Surrogate-model predictions

Q: What does surrogate r2SCAN+rVV10 give for P63/mmc Tm(0001) on I41md NbAs(103)?
A: The work of separation is 3.16 J/m².

Task: estimate the surrogate r2SCAN+rVV10 result for the CuZn(110)–WO2(100) interface (remark: this method has passed no lab check, and failed one on pairs that react).
Answer: work of separation 1.39 J/m²

Q: What does surrogate r2SCAN+rVV10 give for Be(0001) on RuO2(101) (rutile structure) (remark: this method has passed no lab check, and failed one on pairs that react)?
A: The work of separation is 4.07 J/m².

Task: estimate the surrogate r2SCAN+rVV10 result for Fm-3m Ag(111) on P63/mmc La(0001).
Answer: work of separation 2.08 J/m²

Q: What does surrogate r2SCAN+rVV10 give for Im-3m Cr(111) on Fm-3m Rb2O(111) (remark: this method failed a lab check: work of separation)?
A: The work of separation is 0.43 J/m².

Q: What does surrogate r2SCAN+rVV10 give for trigonal TiSe2(0001) on γ-Li3PO4(100) (remark: this method failed a lab check: work of separation)?
A: The work of separation is 0.29 J/m².

Q: What does surrogate r2SCAN+rVV10 give for rock-salt TbTe(100) on trigonal Ti3O(0001)?
A: The work of separation is 2.13 J/m².

Q: What does surrogate r2SCAN+rVV10 give for cubic Cu3Au(111) on fcc Ac(111)?
A: The work of separation is 2.57 J/m².